ML-hybrid DFT (HSE06) gives H26C29N2O8 (space group P-1) an estimated band gap of 2.9 eV. ML-r²SCAN+rVV10 with HSE06 band edges predicts that Cr (110) on a rock salt-type KBr (001) substrate has an electron barrier of 1.4 eV. ML-DFT (r2SCAN) predicts that monoclinic Ga$_{3}$SiCN$_{3}$ (space group Pm, No. 6) has a bulk modulus of 208 GPa. ML-r²SCAN+rVV10 gives an AuIn$_{2}$ (111) contact to 1L SnSe a unrelaxed work of separation of 0.6 J/m². ML-hybrid DFT (HSE06) gives glassy gallium-antimony-sulfur (17 at.% Ga, 22 at.% Sb and 61 at.% S) (remark: a learned potential made the glass) an estimated gap without tail states of 2.3 eV. ML-r²SCAN with HSE06 band edges predicts that substitutional beryllium on the rubidium site in trigonal Cr$_{2}$TlRbO$_{8}$ (space group P$\bar{3}$, No. 147) (remark: further charges may be stable) has a transition level above valence band (0/-1) of 3.3 eV. ML-r²SCAN with HSE06 band edges predicts that a LaS/SiGe (100) stack (remark: this method failed a lab check) has an electron barrier of 0.8 eV. ML-hybrid DFT (HSE06) gives hexagonal Sr$_{4}$OCl$_{6}$ (strontium oxychloride) (space group P6$_{3}$mc, No. 186) an electronic permittivity of 2.9. ML-r²SCAN+rVV10 gives rhombohedral MnGeO$_{3}$ (manganese metagermanate) (space group R$\bar{3}$, No. 148) a bulk modulus of 185 GPa. ML-PBE0 gives orthorhombic TiZnKOF$_{5}$ (space group Imma, No. 74) (remark: without LO-TO splitting) a top optical phonon of 866 cm⁻¹. ML-r²SCAN+rVV10 gives amorphous Hf65Sn26Si9 oxide (remark: a learned potential made the glass) a formation energy of -3.1 eV/atom. ML-r²SCAN+rVV10 predicts that glassy hafnium-arsenic-tellurium-selenium (28 at.% Hf, 18 at.% As, 35 at.% Te and 19 at.% Se) (remark: a learned potential made the glass) has a Young's modulus of 35 GPa. an ML model of a dielectric-dependent hybrid+SOC gives a β-AlGa$_{0.5}$In$_{0.5}$O$_{3}$/β-AlGa$_{0.75}$In$_{0.25}$O$_{3}$ heterostructure, strained to β-In$_{0.25}$Ga$_{1.75}$O$_{3}$ ($\bar{2}$01) (remark: this method failed a lab check) a hole barrier from the first layer into the second of 0.2 eV. ML-DFT (r2SCAN) gives cubic RhLi$_{2}$As (space group F$\bar{4}$3m, No. 216) a resistivity at 300 K of 36 μΩ cm. ML-DFT (r2SCAN) predicts that tetragonal RhAgIn$_{4}$TmBa (space group P4/mmm, No. 123) has an energy of formation of -0.5 eV per atom. ML-r²SCAN with HSE06 band edges gives TiCu2Al on 6H-SiC(0001) (remark: this method failed a lab check) an electron barrier of 1.0 eV. ML-HSE06+SOC predicts that an Al$_{0.875}$In$_{0.125}$N/Ga$_{0.375}$Al$_{0.625}$N heterostructure, strained to In$_{0.3125}$Al$_{0.6875}$N (0001) (remark: this method failed a lab check) has a hole barrier from the first layer into the second of -0.1 eV. ML-r²SCAN+rVV10 with HSE06 band edges predicts that In on Si's site in SiSe2 (space group P21/c) (in the growth that favours it most) (remark: further charges may be stable) has a formation energy with Fermi level in mid gap of 0.4 eV. ML-DFT (r2SCAN) predicts that the (101) surface plane of orthorhombic SrTe$_{2}$ (space group Pnma, No. 62) (from the bulk band edges) has an ionization potential of 4.4 eV. ML-DFT (r2SCAN) predicts that monoclinic Sc$_{2}$BaSi$_{2}$S$_{8}$ (space group Cc, No. 9) has a mean electron mass of 5 electron masses. ML-DFT (r2SCAN) gives tetragonal EuSrCl$_{2}$F$_{2}$ (space group P4mm, No. 99) (remark: without LO-TO splitting) a top optical phonon of 318 cm⁻¹. ML-DFT (r2SCAN) predicts that the (111) surface plane of cubic Ta$_{3}$AlN$_{6}$ (space group Ia$\bar{3}$, No. 206) has an ionization potential of 5.7 eV. ML-DFT (r2SCAN) predicts that monoclinic V$_{5}$Ti$_{2}$TaGe$_{3}$B$_{2}$C$_{3}$ (space group C2/c, No. 15) has a plasma frequency of 3.0 eV. ML-r²SCAN+rVV10 gives hexagonal Gd$_{3}$Sr (space group P6$_{3}$/mmc, No. 194) a shear modulus of 17 GPa.